Estimates from a network trained on simulations (not first-principles results):

V3Mn3C4 (No. 12), (001) surface; ML-r²SCAN; surface energy: 1.65 J/m²
LiCoSe2 (10-14) [R-3m] covered by cubic AlP (110); ML-r2SCAN+rVV10 with HSE06 band edges; valence offset (film less substrate): -0.46 eV
a-Fe0.94H0.06 (2.555 g/cm3); ML-r2SCAN+rVV10 (remark: a learned potential made the glass); Young's modulus: 203 GPa
SiGe (Ge fraction 0.15625)/Si0.8125Ge0.125Sn0.0625, coherently strained to (001)-oriented Si; ML-HSE06+SOC (remark: this method failed a lab check); hole barrier from the first layer into the second: -0.23 eV
P63/mmc Ru(0001) on P4/nmm LaCuOS(001); ML-r2SCAN+rVV10 with HSE06 band edges (remark: this method failed a lab check); electron barrier: 1.78 eV
Sr5GeP2 (C2); ML-r2SCAN and r2SCAN+rVV10; electronic permittivity: 10.0
rhombohedral BaTiO3 (11-20) with a cubic LuRh2 (110) overlayer; ML-r2SCAN+rVV10 with HSE06 band edges (remark: this method failed a lab check); electron barrier: 0.30 eV
amorphous Si61Y20B19 oxide; ML-r2SCAN+rVV10 (remark: a learned potential made the glass); formation energy: -3.06 eV/atom